GaN/a-BaGeO₃ interface | ML-r2SCAN with hybrid band edges (remark: a learned potential made the glass; this method failed a lab check) | electron barrier: 1.32 eV
SmB2N2 (P4/mbm) | ML-r²SCAN | phonon-limited resistivity at 300 K: 23.2 μΩ cm
trigonal Pb₃As₆O₆N₈ (#147) | ML-r²SCAN | hole mass: 1.72 m_e
amorphous Si80Ta17Ti3 oxynitride with 30% N | ML-r²SCAN (remark: a learned potential made the glass) | formation energy: -2.26 eV/atom